Machine-learning estimates for known or invented materials (not calculations):

LaO9V3 (space group P21/m, #11), Zn on the La site (Zn_{La}); an ML model of the study of a defect (r2SCAN, against HSE06's band edges, with one trapped carrier's self-interaction removed) (remark: further charges may be stable); ΔE_f of the defect at midgap under optimal growth conditions for its formation 2.19 eV
BaLa2O4 (space group Pnma), Cl on O's site, in the growth that favours it most; ML-r2SCAN with HSE06 band edges (remark: further charges may be stable); formation energy ΔE_f with the Fermi level at the center of the bandgap 0.24 eV
zinc germanium diarsenide (space group I-42d, #122), Li on the Zn site (Li_{Zn}), under the most favorable growth conditions for the defect; ML-r2SCAN with HSE06 band edges (remark: further charges may be stable); formation energy ΔE_f with the Fermi level at the center of the bandgap 0.23 eV
CuGaMg2S4 (space group I-42m, #121), vacancy on the Mg sublattice (V_{Mg}), under the most favorable growth conditions for the defect; ML-r2SCAN with HSE06 band edges (remark: further charges may be stable); formation energy ΔE_f with the Fermi level at the center of the bandgap 0.86 eV
BiCu2LaO2Se2 (space group P4mm, #99), F on the O site (F_{O}), under the most favorable growth conditions for the defect; ML-r2SCAN with HSE06 band edges (remark: further charges may be stable); formation energy ΔE_f with the Fermi level at the center of the bandgap 0.79 eV
Ga3InN4 (space group Cm, #8), Si on the Ga site (Si_{Ga}); an ML model of the study of a defect (r2SCAN, against HSE06's band edges) (remark: further charges may be stable); ΔE_f of the defect at midgap under optimal growth conditions for its formation -0.64 eV
HLiNNa (space group Pnma, #62), H-on-Na antisite defect (H_{Na}), under the most favorable growth conditions for the defect; ML-r2SCAN with HSE06 band edges (remark: further charges may be stable); formation energy ΔE_f with the Fermi level at the center of the bandgap 0.83 eV
NiGa8Sn7F40 (space group P1), Ga vacancy, in the growth that favours it most; ML-r2SCAN with HSE06 band edges (remark: further charges may be stable); formation energy ΔE_f with the Fermi level at the center of the bandgap 1.77 eV
GaIn3O6 (space group Ia-3, #206), H in an interstitial position (H_{i}); an ML model of the study of a defect (r2SCAN, against HSE06's band edges) (remark: further charges may be stable); ΔE_f of the defect at midgap under optimal growth conditions for its formation -0.36 eV
Ba2LaAs4 (space group Fdd2), Ba vacancy, in the growth that favours it most; ML-r2SCAN+rVV10 with HSE06 band edges (remark: further charges may be stable); formation energy ΔE_f with the Fermi level at the center of the bandgap 2.21 eV
AgBi2InS5 (space group Cmc21, #36), F on the S site (F_{S}), under the most favorable growth conditions for the defect; ML-r2SCAN with HSE06 band edges (remark: further charges may be stable); formation energy ΔE_f with the Fermi level at the center of the bandgap 0.60 eV
Ca3In2Si3O12 (space group Ia-3d), B on Si's site, in the growth that favours it most; ML-r2SCAN with HSE06 band edges (remark: further charges may be stable); formation energy ΔE_f with the Fermi level at the center of the bandgap 1.22 eV
Si2O2(SeO3) (space group Aem2), Si vacancy, in the growth that favours it most; ML-r2SCAN+rVV10 with HSE06 band edges (remark: further charges may be stable); formation energy ΔE_f with the Fermi level at the center of the bandgap 4.58 eV
Cu3La3Sb4 (space group I-43d, #220), Cu interstitial (Cu_{i}); an ML model of the study of a defect (r2SCAN, against HSE06's band edges) (remark: further charges may be stable); ΔE_f of the defect at midgap under optimal growth conditions for its formation 1.35 eV
Ag3CdMg2Sb5Sr3 (space group Cmc21, #36), La on the Sr site (La_{Sr}), under the most favorable growth conditions for the defect; ML-r2SCAN+rVV10 with HSE06 band edges (remark: further charges may be stable); formation energy ΔE_f with the Fermi level at the center of the bandgap 0.69 eV
BaMgO2 (space group Cmcm, #63), Cl on the O site (Cl_{O}), under the most favorable growth conditions for the defect; ML-r2SCAN with HSE06 band edges (remark: further charges may be stable); formation energy ΔE_f with the Fermi level at the center of the bandgap 0.51 eV